formula; symmetry; functional; predicted band gap E_g [eV]
Zr4Hf7O22; No. 12; ML-TASK; 4.8
Rb3OCdI2Br; No. 186; ML-r²SCAN+rVV10; 3.1
TlNbO2F2; Cm; ML-r²SCAN+rVV10; 3.3
Pd4La3Sb4; No. 71; ML-DFT (r2SCAN); 0.0